Estimated by a model fitted to DFT

{"formula": "NbTe₄(111) (P4/mcc) deposited on Na₂Se(111) (Fm3̄m)", "xc": "ML-estimated r²SCAN+rVV10", "remark": "this method failed a lab check: work of separation", "ideal work of separation (W_sep) [J/m²]": 0.28}
{"formula": "CoB(210) (Pnma) deposited on HfTe₃(001) (P2₁/m)", "xc": "ML-estimated r²SCAN+rVV10", "ideal work of separation (W_sep) [J/m²]": 1.02}
{"formula": "P6/mmm VB2(10-11) on Im-3m Mo(110)", "xc": "ML-estimated r²SCAN+rVV10", "ideal work of separation (W_sep) [J/m²]": 4.61}
{"formula": "Sn(100) (I4₁/amd) deposited on Rh₂P(110) (Fm3̄m)", "xc": "ML-estimated r²SCAN+rVV10", "ideal work of separation (W_sep) [J/m²]": 2.15}
{"formula": "Cd(0001) (P6₃/mmc) deposited on CaCO₃(101̄1) (R3̄c)", "xc": "ML-estimated r²SCAN+rVV10", "remark": "this method failed a lab check: work of separation", "ideal work of separation (W_sep) [J/m²]": 0.4}
{"formula": "K₂SnCl₆(110) (Fm3̄m) deposited on BAs(110) (F4̄3m)", "xc": "ML-estimated r²SCAN+rVV10", "ideal work of separation (W_sep) [J/m²]": 0.47}
{"formula": "InGaP₂(100) (P4̄m2) [zincblende (110)] deposited on CaMg₂Sb₂(0001) (P3̄m1)", "xc": "ML-estimated r²SCAN+rVV10", "ideal work of separation (W_sep) [J/m²]": 0.89}
{"formula": "zinc blende-type BN(110)–Sr(111) interface", "xc": "ML-estimated r²SCAN+rVV10", "remark": "this method failed its lab check", "separation work [J/m²]": 1.39}